Estimates, from a fitted model

Columns: ML-estimated fundamental band gap [eV]; ML-estimated thermal conductivity λ [W/(m K)]; ML-estimated indentation hardness [GPa]
ZnGaBIrO6 is 1.5 4.92 11
CsInO2 is 3.5 3.02 3.3
CeGaF6 is 4.5 2.02 4.1
CdSn0.3Si0.7As2 is 1.1 2.72 4.9
Gd0.97La0.03H3O3 is 5.7 2.85 3.7
As2AgSi3 is 0.9 3.52 4.9
PbO1.96S0.04 is 1.7 6.3 4.1
LiIn0.7Ga0.3S2 is 3.5 4.16 2.2
InSn0.9Fe0.1AsSe is 0.70 1.58 2.0
CsLa2Ag3Te4.9Se0.1 (space group Cmcm) is 1.4 0.448 1.4
Cd0.82Ba0.18Ga2Se4 is 2.5 1.24 2.7
Bi2Se0.9O2.1 is 1.0 1.15 1.8
K0.85Na0.15MnF3 is 7.0 2.31 1.7
Cs2Na0.95K0.05InCl6 is 4.8 0.83 1.0
Cu0.95Ag0.05AlSiSe4 is 2.8 1.54 3.9
BiOBr0.2I0.8 (space group No. 129) is 1.7 0.87 1.4
Cu3NbS3.5Se0.5 is 2.5 2.84 3.5
Mn0.2Mg1.8SiO4 is 6.0 4.85 8
Ag2S0.97Te0.03 is 1.0 0.295 0.29
K7NbP4 is 1.6 1.16 1.6
Ge0.13TePb0.87 is 0.30 1.33 0.44
CaLa2Zr3O10 is 5.1 1.62 11
KAsCd (space group No. 194) is 0.49 2.77 1.7
GeSe0.6S0.4 is 1.3 1.39 1.3
KB3PbO7 is 2.8 3.22 5.2
InAs0.13Sb0.87 is 0.13 5.7 2.7
Fe0.98Co0.02Se is 0.9 4.33 1.9
CdCu2S3.97SnTe0.03 (space group No. 121) is 1.4 3.04 2.6
Nb2Pb2Se7 is 0.8 0.72 1.6
LaIn1.2Ga1.8S6 is 2.5 0.87 3.7
K3CdSiAg3As4 is 1.0 0.71 2.2
TlAg8Ge6BrO19 is 2.3 1.14 3.8